Estimated by a model fitted to DFT

- hexagonal Co(10-11) on a tetragonal Sn(101) substrate: surrogate r2SCAN+rVV10 work of separation 2.9 J/m²
- Cmcm ScSi(111) on P63/mmc Os(10-11): surrogate r2SCAN+rVV10 work of separation 5.2 J/m²
- interface between Sn(100) and PbF<sub>2</sub>(111) (fluorite structure): surrogate r2SCAN+rVV10 (remark: this method failed a lab check: a work of adhesion's change between two substrates) work of separation 0.4 J/m²
- cementite-type Cr<sub>3</sub>C(011) on a hexagonal Ru(10-11) substrate: surrogate r2SCAN+rVV10 work of separation 5.8 J/m²
- tetragonal PtS(001) on a cubic LiCl(100) substrate: surrogate r2SCAN+rVV10 work of separation 0.3 J/m²
- NiAs-type RhTe(10-10) on an orthorhombic ScAlO<sub>3</sub>(100) substrate: surrogate r2SCAN+rVV10 (remark: this method failed a lab check: work of separation) work of separation 0.4 J/m²
- orthorhombic MgB<sub>4</sub>(101) on a tetragonal Ca<sub>4</sub>As<sub>2</sub>O(001) substrate: surrogate r2SCAN+rVV10 work of separation 1.7 J/m²
- orthorhombic VB(111) on a hexagonal V<sub>2</sub>AlC(0001) substrate: surrogate r2SCAN+rVV10 work of separation 5.8 J/m²
- hexagonal Zn(0001) on a monoclinic GdNbO<sub>4</sub>(110) substrate: surrogate r2SCAN+rVV10 (remark: this method failed a lab check: work of separation) work of separation 0.6 J/m²
- trigonal TiTe<sub>2</sub>(0001) on an orthorhombic ZrGe<sub>2</sub>(010) substrate: surrogate r2SCAN+rVV10 work of separation 1.2 J/m²
- Pm-3m VRh3(100) on Pm-3n Nb3Pt(100): surrogate r2SCAN+rVV10 work of separation 5.5 J/m²
- cubic LuPd(100) on a rhombohedral NaHoS<sub>2</sub>(10-14) substrate: surrogate r2SCAN+rVV10 (remark: this method failed a lab check: work of separation) work of separation 1.5 J/m²
- I4/mmm In(110) on Fddd TiSi2(001): surrogate r2SCAN+rVV10 work of separation 1.6 J/m²
- tetragonal CoSn<sub>2</sub>(100) on a cubic RbBr(110) substrate: surrogate r2SCAN+rVV10 (remark: this method failed a lab check: work of separation) work of separation 0.3 J/m²
- monoclinic Ni<sub>3</sub>Sn<sub>4</sub>(20-1) on an orthorhombic V<sub>3</sub>B<sub>4</sub>(110) substrate: surrogate r2SCAN+rVV10 work of separation 3.2 J/m²
- half-Heusler HoNiSb(110) on a monoclinic ZrS<sub>3</sub>(001) substrate: surrogate r2SCAN+rVV10 work of separation 1.2 J/m²
- α-Al(100) on a cubic Mo<sub>3</sub>Si(100) substrate: surrogate r2SCAN+rVV10 work of separation 4 J/m²
- orthorhombic SrNbO<sub>3</sub>(010) on a hcp Lu(10-10) substrate: surrogate r2SCAN+rVV10 work of separation 2.5 J/m²
- Pbcn W2C(101) on Im-3m Fe(111): surrogate r2SCAN+rVV10 work of separation 4.8 J/m²
- monoclinic Ni<sub>3</sub>Sn<sub>4</sub>(001) on an orthorhombic FeB(001) substrate: surrogate r2SCAN+rVV10 work of separation 3 J/m²
- trigonal CaCd<sub>2</sub>Sb<sub>2</sub>(0001) on a chalcopyrite CaGeN<sub>2</sub>(110) substrate: surrogate r2SCAN+rVV10 work of separation 0.9 J/m²
- C2/m ZnV2O6(001) on Fm-3m HfO2(111): surrogate r2SCAN+rVV10 work of separation 0.9 J/m²
- chalcopyrite MgGeP<sub>2</sub>(110) on a cubic NaF(100) substrate: surrogate r2SCAN+rVV10 work of separation 0.4 J/m²
- NaTl-type LiGa(110) on a δ-ZnCl<sub>2</sub>(010) substrate: surrogate r2SCAN+rVV10 (remark: this method failed a lab check: work of separation) work of separation 1 J/m²
- Pm-3m YZn(100) on Fm-3m HfN(100): surrogate r2SCAN+rVV10 work of separation 2.2 J/m²
- fcc Cu(111) on an InSe(0001) (P6<sub>3</sub>/mmc) substrate: surrogate r2SCAN+rVV10 (remark: this method failed a lab check: work of separation) work of separation 0.8 J/m²
- hexagonal ScTe(10-11) on a hexagonal WC(10-10) substrate: surrogate r2SCAN+rVV10 work of separation 2.6 J/m²
- hexagonal Be(0001) on a body-centered tetragonal In(110) substrate: surrogate r2SCAN+rVV10 work of separation 1.4 J/m²
- cubic LaSn<sub>3</sub>(110) on a hexagonal Hf<sub>5</sub>Ge<sub>3</sub>(10-10) substrate: surrogate r2SCAN+rVV10 work of separation 2.5 J/m²
- spinel ZnRh<sub>2</sub>O<sub>4</sub>(100) on a cubic SrSe(100) substrate: surrogate r2SCAN+rVV10 work of separation 1.6 J/m²
- cubic Mo<sub>3</sub>Ge(100) on a tetragonal K<sub>2</sub>UO<sub>4</sub>(001) substrate: surrogate r2SCAN+rVV10 (remark: this method failed a lab check: work of separation) work of separation 1.2 J/m²
- P21/c Bi2O3(010) on I41/amd LuPO4(100): surrogate r2SCAN+rVV10 work of separation 0.5 J/m²